# Learned estimates of DFT results for known or invented materials

compound & space group & system & functional & remark & result \\
\hline
Ba2Ca2Mg2Ni9Ag & P21/m & - & ML-r2SCAN & - & plasma frequency 2.41 eV \\
In$_3$Os$_2$Pd$_{17}$S$_9$ & #165 & - & ML-r2SCAN & - & room-temperature resistivity 112 μΩ·cm \\
LiSrAsO$_4$ & #169 & - & ML-r2SCAN & - & average electron effective mass 0.51 m_e \\
monolayer phosphorene on Ti3C2Cl2 & - & - & ML-r²SCAN+rVV10 & - & unrelaxed work of separation W$_{sep}$ 0.26 J m-2 \\
ZnYAsSe & #160 & Cl-for-Se substitution & an ML model of the study of a defect (r²SCAN, against HSE06's band edges, with one trapped carrier's self-interaction removed) & further charges may be stable & mid-gap defect formation energy in the most favourable chemical-potential limit 0.49 eV \\
Cmc2$_1$ Rb$_2$S$_3$ (110) on Pnma InSbS$_3$ (001) & - & - & ML-r²SCAN+rVV10 with HSE06 band edges & - & valence band lineup (Rb$_2$S$_3$ measured from InSbS$_3$) 1.22 eV \\
LiAgY2Se4 & I-4 & - & ML-r2SCAN & - & formation energy per atom -1.60 eV/atom \\
Ti$_{0.81}$Al$_{0.19}$O$_{1.41}$N$_{0.33}$ glass & - & - & ML-r²SCAN+rVV10 & a learned potential made the glass & Young's modulus (Y) 150 GPa \\
BiIn$_2$SbTe$_4$(11-2) surface & #10 & - & ML-RPBE & - & RPBE-calculated adsorption energy E$_{ads}$ for CO -0.03 eV \\
LaTa in contact with a-Al$_2$O$_3$ & - & - & ML-r2SCAN & a learned potential made the glass; this method failed a lab check & Φ$_m$,eff 3.38 eV \\
Si$_4$H$_{13}$GaN$_2$ & #2 & - & ML-r²SCAN+rVV10 & - & m$_h$* 3.7 m_e \\
Si$_{0.64}$Mg$_{0.26}$La$_{0.1}$O$_{0.88}$N$_{0.54}$ glass & - & - & ML-r2SCAN & a learned potential made the glass & estimated energy gap including band tails 3.27 eV \\